Estimates for ideal, clean interfaces

surrogate r²SCAN+rVV10 predicts that CrSi2-type TaGe2(10-11) covered by tetragonal Fe2B(001) has an ideal work of separation (W_sep) of 3.49 J m⁻². surrogate r²SCAN+rVV10 predicts that trigonal TiTe2(0001) covered by cubic LuMg(100) has an ideal work of separation (W_sep) of 1.92 J m⁻². surrogate r²SCAN+rVV10 gives orthorhombic CaSnO3(100) covered by β-Mg2Si(110) an ideal work of separation (W_sep) of 1.98 J m⁻². surrogate r²SCAN+rVV10 predicts that Al3Sc(111) in contact with LiYF4(112) (scheelite type) (remark: this method failed a lab check: a work of adhesion's change between two substrates) has a separation work of 0.49 J m⁻². surrogate r²SCAN+rVV10 predicts that fcc Cu(111) covered by hexagonal BaAg5(11-21) has an ideal work of separation (W_sep) of 2.14 J m⁻². surrogate r²SCAN+rVV10 predicts that Rh(111) in contact with Pd2Si(11−21) (Fe2P type) (remark: this method has passed no lab check, and failed one on pairs that react) has a separation work of 4.14 J m⁻². surrogate r²SCAN+rVV10 predicts that hexagonal Co(0001) covered by hexagonal Ru(0001) has an ideal work of separation (W_sep) of 4.68 J m⁻². surrogate r²SCAN+rVV10 predicts that CoAl(110) on NiGe(111) (MnP structure) (remark: this method has passed no lab check, and failed one on pairs that react) has a separation work of 3.02 J m⁻².